Machine-learning estimates for known or invented materials

We ran ML-r2SCAN with HSE06 band edges on the TiCu/α-Ga2O3(0001) contact (remark: this method failed a lab check) and found that its φBn is 0.0 eV.

We ran ML-r2SCAN with HSE06 band edges on the VIr3/c-BN(110) contact (remark: this method failed a lab check) and found that its φBn is 3.3 eV.

We ran ML-r2SCAN with HSE06 band edges on the CoSi2/GaN(000-1) contact (remark: this method failed a lab check) and found that its φBn is 0.0 eV.

We ran ML-r2SCAN with HSE06 band edges on the NiB/O-terminated diamond(001) contact (remark: this method failed a lab check) and found that its φBn is 3.1 eV.

We ran ML-r2SCAN with HSE06 band edges on PdTe2 on InP(001) (remark: this method failed a lab check) and found that its φBn is 0.5 eV.

When Zr5Si3 on β-Ga2O3(-201) is calculated with ML-r2SCAN with HSE06 band edges (remark: this method failed a lab check), the φBn is -0.2 eV.

When the CoIn2/ZnO(0001) contact is calculated with ML-r2SCAN with HSE06 band edges (remark: this method failed a lab check), the φBn is -0.3 eV.

When the TaRu/GaN(0001) contact is calculated with ML-r2SCAN with HSE06 band edges (remark: this method failed a lab check), the φBn is 0.8 eV.

We ran ML-r2SCAN with HSE06 band edges on the Mg/AlN(0001) contact (remark: this method failed a lab check) and found that its φBn is 2.5 eV.

We ran ML-r2SCAN with HSE06 band edges on the NbMnGe/O-terminated diamond(110) contact (remark: this method failed a lab check) and found that its φBn is 3.6 eV.

We ran ML-r2SCAN with HSE06 band edges on the ScGe/InAlP2(001) contact (remark: this method failed a lab check) and found that its φBn is 0.9 eV.

When the HfPd3/N-terminated diamond(001) contact is calculated with ML-r2SCAN with HSE06 band edges (remark: this method failed a lab check), the φBn is 3.4 eV.

We ran ML-r2SCAN with HSE06 band edges on the La4Rh3/Si(001) contact (remark: this method failed a lab check) and found that its φBn is 0.2 eV.

We ran ML-r2SCAN with HSE06 band edges on the Be4B/AlSb(001) contact (remark: this method failed a lab check) and found that its φBn is 0.8 eV.

When TaAl3 on CdZnTe2(001) is calculated with ML-r2SCAN with HSE06 band edges (remark: this method failed a lab check), the φBn is 0.5 eV.

When the PtSn4/c-BN(001) contact is calculated with ML-r2SCAN with HSE06 band edges (remark: this method failed a lab check), the φBn is 3.3 eV.

When the TiGe2/6H-SiC(000-1) contact is calculated with ML-r2SCAN with HSE06 band edges (remark: this method failed a lab check), the φBn is 1.0 eV.

We ran ML-r2SCAN with HSE06 band edges on the ScRe2/Si(001) contact, with segregated Be (remark: this method failed a lab check) and found that its φBn is 0.3 eV.

We ran ML-r2SCAN with HSE06 band edges on the Sc3In/InAlP2(110) contact (remark: this method failed a lab check) and found that its φBn is 0.8 eV.

When the Ni3B/Si(111) contact is calculated with ML-r2SCAN with HSE06 band edges (remark: this method failed a lab check), the φBn is 0.6 eV.

When Mo on AlGaN2(0001) is calculated with ML-r2SCAN with HSE06 band edges (remark: this method failed a lab check), the φBn is 1.6 eV.

We ran ML-r2SCAN with HSE06 band edges on the V3Si/ZnTe(001) contact (remark: this method failed a lab check) and found that its φBn is 1.5 eV.

We ran ML-r2SCAN with HSE06 band edges on CoGa3 on α-Ga2O3(11-20) (remark: this method failed a lab check) and found that its φBn is 0.7 eV.

We ran ML-r2SCAN with HSE06 band edges on the Ni3Ge/3C-SiC(110) contact (remark: this method failed a lab check) and found that its φBn is 0.7 eV.

We ran ML-r2SCAN with HSE06 band edges on the ScAg/6H-SiC(0001) contact (remark: this method failed a lab check) and found that its φBn is 1.2 eV.

When Ti5Ge3 on Si(111) is calculated with ML-r2SCAN with HSE06 band edges (remark: this method failed a lab check), the φBn is 0.4 eV.

When the NbPt2/AlAs(001) contact is calculated with ML-r2SCAN with HSE06 band edges (remark: this method failed a lab check), the φBn is 0.9 eV.

When the ZrRuSi/c-BN(110) contact is calculated with ML-r2SCAN with HSE06 band edges (remark: this method failed a lab check), the φBn is 3.0 eV.

When ScCu2Ga on c-BN(001) is calculated with ML-r2SCAN with HSE06 band edges (remark: this method failed a lab check), the φBn is 3.1 eV.

We ran ML-r2SCAN with HSE06 band edges on the TiSi2/α-Ga2O3(11-20) contact (remark: this method failed a lab check) and found that its φBn is 0.3 eV.

When the Sc5Si3/Si(110) contact, with segregated Al is calculated with ML-r2SCAN with HSE06 band edges (remark: this method failed a lab check), the φBn is 0.3 eV.

When the ScPd3/InAlAs2(110) contact is calculated with ML-r2SCAN with HSE06 band edges (remark: this method failed a lab check), the φBn is 0.5 eV.